Rough figures, taken from calculations and perturbed at random

approximate DFT-HSE06 gives the H(i)–F(i) pair in monoclinic hafnium(IV) oxide (remark: F_i–H_i can rearrange into a lower defect) an E(1+/0) - E_VBM of 1.19 eV.
approximate DFT-HSE06 gives Al on Hf's site next to a vacancy of O in HfZrO4 in Pc (an ordered alloy) an E(1−/3−) - E_VBM of 5.67 eV.